# Estimates from a network trained on simulations for known or invented materials

ML-r²SCAN shifted to the HSE06 gap run on monoclinic VCuRb2O4 (C2/c) finished: photon energy at which the direct absorption coefficient reaches 1 μm⁻¹ = 3.73 eV
ML-r²SCAN shifted to the HSE06 gap run on orthorhombic YTlGeO4 (Pnma) finished: photon energy at which the direct absorption coefficient reaches 1 μm⁻¹ = 4.53 eV
ML-r²SCAN shifted to the HSE06 gap run on triclinic CuHo2Ge4O12 (P-1) finished: photon energy at which the direct absorption coefficient reaches 1 μm⁻¹ = 5.05 eV
ML-r²SCAN+rVV10 shifted to the HSE06 gap run on triclinic N16H16O14Te (P-1) finished: photon energy at which the direct absorption coefficient reaches 1 μm⁻¹ = 4.18 eV
ML-r²SCAN shifted to the HSE06 gap run on tetragonal TaK2RbO4 (I-42m) finished: photon energy at which the direct absorption coefficient reaches 1 μm⁻¹ = 6.07 eV
ML-r²SCAN+U shifted to the HSE06 gap run on Tl2AuF5 (C2/c) finished: photon energy at which the direct absorption coefficient reaches 1 μm⁻¹ = 3.33 eV
ML-r²SCAN shifted to the HSE06 gap run on Be2Ga3BO8 (R3) finished: photon energy at which the direct absorption coefficient reaches 1 μm⁻¹ = 5.73 eV
ML-r²SCAN shifted to the HSE06 gap + SOC run on Pb7Cl2F12 (P-6) finished: photon energy at which the direct absorption coefficient reaches 1 μm⁻¹ = 5.07 eV
ML-r²SCAN+rVV10 shifted to the HSE06 gap run on orthorhombic PdK2Te2 (Immm) finished: photon energy at which the direct absorption coefficient reaches 1 μm⁻¹ = 2.18 eV
ML-r²SCAN shifted to the HSE06 gap run on triclinic MoSr3O6 (P1) finished: photon energy at which the direct absorption coefficient reaches 1 μm⁻¹ = 3.86 eV
ML-r²SCAN+U shifted to the HSE06 gap run on triclinic Co3OF5 (P-1) finished: photon energy at which the direct absorption coefficient reaches 1 μm⁻¹ = 2.47 eV
ML-r²SCAN+U shifted to the HSE06 gap run on tetragonal VTi2AsO8 (I41/a) finished: photon energy at which the direct absorption coefficient reaches 1 μm⁻¹ = 3.11 eV
ML-r²SCAN+rVV10 shifted to the HSE06 gap run on triclinic C6H7Cl2B (P-1) finished: photon energy at which the direct absorption coefficient reaches 1 μm⁻¹ = 4.86 eV
ML-r²SCAN+U shifted to the HSE06 gap run on monoclinic Bi3O8 (P2/c) finished: photon energy at which the direct absorption coefficient reaches 1 μm⁻¹ = 1.13 eV
ML-r²SCAN+rVV10 shifted to the HSE06 gap run on monoclinic C7H15F6Cs2O2Sb (P21) finished: photon energy at which the direct absorption coefficient reaches 1 μm⁻¹ = 5.96 eV
ML-r²SCAN+rVV10 shifted to the HSE06 gap run on triclinic Bi2MgNa6K3Cl17 (P-1) finished: photon energy at which the direct absorption coefficient reaches 1 μm⁻¹ = 5.06 eV
ML-r²SCAN+U shifted to the HSE06 gap run on monoclinic Fe6MgPbO11 (P21) finished: photon energy at which the direct absorption coefficient reaches 1 μm⁻¹ = 3.26 eV
ML-r²SCAN+rVV10 shifted to the HSE06 gap run on monoclinic AgRb6Br5 (C2/m) finished: photon energy at which the direct absorption coefficient reaches 1 μm⁻¹ = 3.52 eV
ML-r²SCAN shifted to the HSE06 gap run on monoclinic NiGeB2O6 (C2/c) finished: photon energy at which the direct absorption coefficient reaches 1 μm⁻¹ = 5.67 eV
ML-r²SCAN shifted to the HSE06 gap run on Na2Cu(SeO4)2 (R3) finished: photon energy at which the direct absorption coefficient reaches 1 μm⁻¹ = 4.22 eV
ML-r²SCAN+U shifted to the HSE06 gap run on orthorhombic MnBaNaO4 (Pnma) finished: photon energy at which the direct absorption coefficient reaches 1 μm⁻¹ = 3.49 eV
ML-r²SCAN+U shifted to the HSE06 gap run on orthorhombic Sn2TiO4 (C2221) finished: photon energy at which the direct absorption coefficient reaches 1 μm⁻¹ = 2.18 eV
ML-r²SCAN shifted to the HSE06 gap run on monoclinic Ag4Co2Y3LiSe10 (P2) finished: photon energy at which the direct absorption coefficient reaches 1 μm⁻¹ = 1.10 eV
ML-r²SCAN shifted to the HSE06 gap run on CsTlZrCl6 (P-31c) finished: photon energy at which the direct absorption coefficient reaches 1 μm⁻¹ = 4.48 eV